{"compound": "BaSiB2Se6 (201) surface", "space_group": "P1, no. 1", "method": "ML-r2SCAN+rVV10", "ionization potential [eV]": 5.35}
{"compound": "Ag2MgIn2S5 (011) surface", "space_group": "C222_1, no. 20", "method": "ML-r2SCAN", "ionization potential [eV]": 6.04}
{"compound": "Mg2HgTe3", "space_group": "Cc", "system": "(010) surface", "method": "ML-r2SCAN", "ionization potential [eV]": 5.87}
{"compound": "RbK2LiGe2Ga2 (122) surface", "space_group": "Pmmn, no. 59", "method": "ML-r2SCAN", "ionization potential [eV]": 2.23}
{"compound": "Rb2BaPbSb2 (110) surface", "space_group": "Pmc2_1, no. 26", "method": "ML-r2SCAN+rVV10", "ionization potential [eV]": 2.45}
{"compound": "Ca8TiPtO12 (101) surface", "space_group": "P4, no. 75", "method": "ML-r2SCAN", "ionization potential [eV]": 3.82}
{"compound": "BaMg2MnPHF4 (11-20) surface", "space_group": "R3m, no. 160", "method": "ML-r2SCAN", "ionization potential [eV]": 3.77}
{"compound": "NaSbP2S6", "space_group": "P21", "system": "(012) surface", "method": "ML-r2SCAN", "ionization potential [eV]": 6.22}
{"compound": "Cs2BiGaGeSe3 (0001) surface", "space_group": "P-3m1, no. 164", "method": "ML-r2SCAN", "ionization potential [eV]": 2.56}
{"compound": "Sr4Sb2O (001) surface", "space_group": "I4/mmm, no. 139", "method": "ML-r2SCAN", "ionization potential [eV]": 3.49}
{"compound": "BaS7 (010) surface", "space_group": "C2, no. 5", "method": "ML-r2SCAN", "ionization potential [eV]": 5.41}
{"compound": "CaLa2Ta2N6 (001) surface", "space_group": "I4/mmm, no. 139", "method": "ML-r2SCAN", "ionization potential [eV]": 2.78}
{"compound": "La2Ti3O9 (11-23) surface", "space_group": "P-3c1, no. 165", "method": "ML-r2SCAN", "ionization potential [eV]": 6.50}
{"compound": "CsBa2UO5 (010) surface", "space_group": "Immm, no. 71", "method": "ML-r2SCAN+U+rVV10", "ionization potential [eV]": 2.43}
{"compound": "MnZr6Br12 (0001) surface", "space_group": "R-3, no. 148", "method": "ML-r2SCAN+rVV10", "ionization potential [eV]": 3.92}
{"compound": "MgAs4 (21-1) surface", "space_group": "P2_1/c, no. 14", "method": "ML-r2SCAN", "ionization potential [eV]": 4.79}
{"compound": "Be2PbN2", "space_group": "P42/mbc", "system": "(001) surface", "method": "ML-r2SCAN", "ionization potential [eV]": 3.81}
{"compound": "SiTi2O6 (10-11) surface", "space_group": "P-31m, no. 162", "method": "ML-r2SCAN", "ionization potential [eV]": 7.59}
{"compound": "LiSc2TaN4", "space_group": "Pmn21", "system": "(110) surface", "method": "ML-r2SCAN", "ionization potential [eV]": 4.46}
{"compound": "KBeScS3 (112) surface", "space_group": "Cmcm, no. 63", "method": "ML-r2SCAN+rVV10", "ionization potential [eV]": 5.52}
{"compound": "AlCdAgHgTe4 (102) surface", "space_group": "I-42m, no. 121", "method": "ML-r2SCAN+rVV10", "ionization potential [eV]": 5.41}
{"compound": "LiZn2InS4 (102) surface", "space_group": "I-42m, no. 121", "method": "ML-r2SCAN+rVV10", "ionization potential [eV]": 6.23}
{"compound": "La2Ni2O5 (001) surface", "space_group": "C2/c, no. 15", "method": "ML-r2SCAN", "ionization potential [eV]": 4.26}
{"compound": "Er3Cu3Sb4 (110) surface", "space_group": "I-43d, no. 220", "method": "ML-r2SCAN+rVV10", "remark": "4f levels left out", "ionization potential [eV]": 4.54}
{"compound": "La3MnGaS7 (10-10) surface", "space_group": "P6_3, no. 173", "method": "ML-r2SCAN", "ionization potential [eV]": 5.16}
{"compound": "CaGaBO4 (001) surface", "space_group": "Pnma, no. 62", "method": "ML-r2SCAN", "ionization potential [eV]": 6.00}
{"compound": "KPu(PO4)2 (31-1) surface", "space_group": "C2/m, no. 12", "method": "ML-r2SCAN", "ionization potential [eV]": 7.41}
{"compound": "SiSnO4 (10-1) surface", "space_group": "P2/c, no. 13", "method": "ML-r2SCAN", "ionization potential [eV]": 7.55}
{"compound": "KInP (11-20) surface", "space_group": "P-3m1, no. 164", "method": "ML-r2SCAN", "ionization potential [eV]": 3.16}
{"compound": "Ba4Sn3O10 (112) surface", "space_group": "Fmm2, no. 42", "method": "ML-r2SCAN+rVV10", "ionization potential [eV]": 4.50}
{"compound": "In2TeS2 (110) surface", "space_group": "I4_1md, no. 109", "method": "ML-r2SCAN+rVV10", "ionization potential [eV]": 5.78}
{"compound": "lanthanum niobate (100) surface", "space_group": "I4_1md, no. 109", "method": "ML-r2SCAN", "ionization potential [eV]": 6.67}